Rough figures, taken from calculations and perturbed at random

baddeleyite-type HfO2, C_O-C_O complex
functional: approximate HSE06
remark: a level of C_O–C_O may be missing
binding energy associated with C_O(-2) + C_O(-2) → C_O–C_O(-4): -0.99 eV

4H-SiC (space group P63mc), nearest-neighbour pair of O at an interstitial site and the Si-on-C substitution
functional: approximate HSE06
binding energy of the pair in charge state 0: 0.48 eV

monoclinic ZrO2 (space group P21/c), Si on Zr's site next to interstitial F
functional: approximate HSE06
remark: the host may rearrange around Si_Zr–F_i(0); Si_Zr–F_i can rearrange into a lower defect; the host may rearrange around F_i(0); F_i can rearrange into a lower defect
neutral complex dissociation energy: 0.95 eV